Surrogate-model predictions (not first-principles results):

At the ML-r2SCAN with HSE06's shift level, a-Nb2O5–GeO2 (66.7 mol% Nb2O5, 33.3 mol% GeO2) (remark: a learned potential made the glass; this method failed a lab check) shows an estimated Tauc bandgap Eg of 4.27 eV.
At the ML-r2SCAN with HSE06's shift level, amorphous Si57Lu23Zn20 oxide (remark: a learned potential made the glass; this method failed a lab check) shows an estimated Tauc bandgap Eg of 5.21 eV.
At the ML-r2SCAN with HSE06's shift level, a-Sc2O3–La2O3 (55 mol% Sc2O3, 45 mol% La2O3) (remark: a learned potential made the glass; this method failed a lab check) shows an estimated Tauc bandgap Eg of 5.24 eV.
At the ML-r2SCAN with HSE06's shift level, a-Ag25Ge8Si26Se41 (at.%) (remark: a learned potential made the glass; this method failed a lab check) shows an estimated Tauc bandgap Eg of 1.02 eV.
According to ML-r2SCAN with HSE06's shift, a-Hf0.5Zr0.34Al0.16O1.15N0.52 (remark: a learned potential made the glass; this method failed a lab check) has an estimated Tauc bandgap Eg of 3.57 eV.
At the ML-r2SCAN with HSE06's shift level, amorphous Pt66Ge34 oxide (remark: a learned potential made the glass; this method failed a lab check) shows an estimated Tauc bandgap Eg of 3.75 eV.
At the ML-r2SCAN with HSE06's shift level, amorphous Sn45As23Ga20Te12 oxide (remark: a learned potential made the glass; this method failed a lab check) shows an estimated Tauc bandgap Eg of 3.01 eV.
At the ML-r2SCAN with HSE06's shift level, amorphous Ge15Se67Al18 (remark: a learned potential made the glass; this method failed a lab check) shows an estimated Tauc bandgap Eg of 1.73 eV.
According to ML-r2SCAN with HSE06's shift, a-HfO2–GeO2 (89 mol% HfO2, 11 mol% GeO2) (remark: a learned potential made the glass; this method failed a lab check) has an estimated Tauc bandgap Eg of 5.36 eV.
According to ML-r2SCAN with HSE06's shift, a-HfO2–TiO2–ZrO2 (72 mol% HfO2, 15 mol% TiO2, 13 mol% ZrO2) (remark: a learned potential made the glass; this method failed a lab check) has an estimated Tauc bandgap Eg of 4.38 eV.
At the ML-r2SCAN with HSE06's shift level, amorphous Sb59As4Se37 (remark: a learned potential made the glass; this method failed a lab check) shows an estimated Tauc bandgap Eg of 0.49 eV.
According to ML-r2SCAN with HSE06's shift, a-GeO2–ZrO2–Ta2O5–Bi2O3 (66.7 mol% GeO2, 25.8 mol% ZrO2, 4.3 mol% Ta2O5, 3.2 mol% Bi2O3) (remark: a learned potential made the glass; this method failed a lab check) has an estimated Tauc bandgap Eg of 4.94 eV.
According to ML-r2SCAN with HSE06's shift, a-Ge56Sb4S40 (at.%) (remark: a learned potential made the glass; this method failed a lab check) has an estimated Tauc bandgap Eg of 0.61 eV.
According to ML-r2SCAN with HSE06's shift, a-ZrO2–Y2O3 (90.7 mol% ZrO2, 9.3 mol% Y2O3) (remark: a learned potential made the glass; this method failed a lab check) has an estimated Tauc bandgap Eg of 5.12 eV.
At the ML-r2SCAN with HSE06's shift level, a-Si7Te93 (at.%) (remark: a learned potential made the glass; this method failed a lab check) shows an estimated Tauc bandgap Eg of 0.56 eV.
According to ML-r2SCAN with HSE06's shift, a-Nb2O5–PbO–Bi2O3–SiO2 (57.5 mol% Nb2O5, 28.3 mol% PbO, 9.2 mol% Bi2O3, 5 mol% SiO2) (remark: a learned potential made the glass; this method failed a lab check) has an estimated Tauc bandgap Eg of 3.95 eV.
According to ML-r2SCAN with HSE06's shift, a-In2O3–GeO2–SiO2 (33.3 mol% In2O3, 49.3 mol% GeO2, 17.3 mol% SiO2) (remark: a learned potential made the glass; this method failed a lab check) has an estimated Tauc bandgap Eg of 3.05 eV.
According to ML-r2SCAN with HSE06's shift, a-Si0.85Ca0.15O0.54N0.88 (remark: a learned potential made the glass; this method failed a lab check) has an estimated Tauc bandgap Eg of 4.93 eV.
According to ML-r2SCAN with HSE06's shift, a-ZrO2–HfO2–SiO2 (75 mol% ZrO2, 12 mol% HfO2, 13 mol% SiO2) (remark: a learned potential made the glass; this method failed a lab check) has an estimated Tauc bandgap Eg of 5.21 eV.
According to ML-r2SCAN with HSE06's shift, amorphous Si50Ba24P16W10 oxide (remark: a learned potential made the glass; this method failed a lab check) has an estimated Tauc bandgap Eg of 4.95 eV.
At the ML-r2SCAN with HSE06's shift level, a-ZrO2–La2O3–TiO2 (77.9 mol% ZrO2, 16.3 mol% La2O3, 5.8 mol% TiO2) (remark: a learned potential made the glass; this method failed a lab check) shows an estimated Tauc bandgap Eg of 4.88 eV.
At the ML-r2SCAN with HSE06's shift level, a-SiO2–ZnO–B2O3 (71.4 mol% SiO2, 20.5 mol% ZnO, 8.1 mol% B2O3) (remark: a learned potential made the glass; this method failed a lab check) shows an estimated Tauc bandgap Eg of 5.36 eV.
At the ML-r2SCAN with HSE06's shift level, a-Mg51Y11Se38 (at.%) (remark: a learned potential made the glass; this method failed a lab check) shows an estimated Tauc bandgap Eg of 2.53 eV.
At the ML-r2SCAN with HSE06's shift level, a-Al0.77Lu0.23OxNy (N/(N+O) = 0.19) (remark: a learned potential made the glass; this method failed a lab check) shows an estimated Tauc bandgap Eg of 4.69 eV.